amorphous GeAsPTe (atomic ratio Ge:As:P:Te = 10:68:10:12) by ML-r2SCAN+rVV10 (remark: a learned potential made the glass) → density ρ 4.8 g/cm³
(011)-oriented Ni2MoI2O10 surface (P21/c, #14) by an ML model of the study of adsorption in HSE06 (starting from r2SCAN's structures) → energy of adsorption of H2O from the Heyd–Scuseria–Ernzerhof (HSE06) functional -0.8 eV
junction between InP and MgSSe (68.75% Se) grown on InP(001) by ML-HSE06 + spin-orbit coupling (remark: this method failed a lab check) → conduction band offset of MgS0.3125Se0.6875 with respect to InP 0.8 eV
Ta3NbS4Cl12 (Pbca, #61), H_i center by ML-HSE06 (remark: further charges may be stable) → (0/+) level relative to the valence band maximum 1.2 eV
(110)-oriented UPd4Cu surface (F-43m, #216) by ML-r2SCAN → surface formation energy 1.5 J/m²
(10-10)-oriented Pd2Al3 surface (P-3m1, #164) by ML-RPBE → DFT (RPBE) adsorption energy for C* 3.5 eV
Hf2Al4C5 (R-3m), neutral Al vacancy, Al-rich by ML-r2SCAN → defect formation energy 3.7 eV
film of TiAl3 (101) on Er2O2Se (01-11) by ML-r2SCAN+rVV10 (remark: this method failed a lab check) → separation work 1.3 J/m²
Ca4Y2Zn8Ag3Sb4 (I4/mmm, #139) by ML-r2SCAN → bulk modulus B 60 GPa
thortveitite-type manganese pyroarsenate by ML-r2SCAN → static dielectric constant κ 12
BaAgScSe3 (Cmcm, #63), V_Se× center, Se-rich by ML-r2SCAN → defect formation energy 2.3 eV
Hf5Si3 on an AlSb (001) substrate by ML-r2SCAN with HSE06 band edges (remark: this method failed a lab check) → Schottky barrier to the conduction band 1.0 eV
La5Sc8Si3Sb2C4S2 (P-6m2, #187) by ML-r2SCAN → ωp 1.9 eV
Re (0001)–CaF2 (111) (fluorite structure) interface by ML-r2SCAN+rVV10 with HSE06 band edges → Schottky barrier to the conduction band 3.7 eV
Mg2CdCa2Se5 (Imm2) by ML-G0W0 with spin-orbit coupling → estimated band gap 3.2 eV
Y2PtGa3 (Fmmm, #69) by ML-r2SCAN → formation energy from the elements -0.9 eV/atom